| formula | symmetry | system | theory | remark | result |
|---|---|---|---|---|---|
| a-Ge0.21Te0.28Se0.51 | - | - | ML-r2SCAN+D3 | a learned potential made the glass | form. energy -0.07 eV/atom |
| Al6AgPd9S20 | Im-3m | - | ML-r2SCAN meta-GGA | - | rigidity modulus 31.3 GPa |
| LaAu2Cd5 | Immm | - | ML-r2SCAN meta-GGA | - | estimated bandgap 0.00 eV |
| amorphous SiO2/HfO2 gate stack with 75% Ac–25% Pm oxide dipole layer | - | - | ML-r2SCAN meta-GGA | a learned potential made the glass; this method failed a lab check; the HfO2 is largely crystalline | shift in threshold voltage -0.587 V |
| Ba2CaAl2As4 | C2/m | Fe_Al, growth conditions giving the lowest defect formation energy | ML-r2SCAN+rVV10 with HSE06 band edges | further charges may be stable | defect formation enthalpy with the Fermi energy at midgap 0.52 eV |
| a-Al0.37Si0.41Te0.22 | - | - | ML-r2SCAN with HSE06's shift | a learned potential made the glass; this method failed a lab check | estimated Tauc gap 1.29 eV |
| NaNb4S8 | P6_3/mmc | (10-10) slab | ML-RPBE | - | RPBE adsorption energy of H -0.53 eV |
| V2GeH | P63/mmc | Ge and V on each other's sites, charge: 0 | ML-r2SCAN meta-GGA | - | energy cost of swapping two nearby atoms 4.23 eV |
| Cr2In3Ni2Se5 | P21/c | neutral Se vacancy, Se-rich | ML-r2SCAN meta-GGA | - | defect formation enthalpy ΔHf 2.39 eV |
| amorphous Co0.72Ga0.1B0.18 alloy | - | - | ML-r2SCAN meta-GGA | a learned potential made the glass; the modulus is about 15% above a fully relaxed glass's | elastic modulus (E) 161 GPa |
| Mg2Ga4Ge5O18 | Cccm | - | ML-r2SCAN meta-GGA | - | r2SCAN-BTE orientationally averaged lattice thermal conductivity at room temperature in the isotopically pure limit 5.7 W/(m·K) |
| Ca3La9AlGe4S25 | R3 | - | ML-r2SCAN meta-GGA | - | static dielectric constant 19.7 |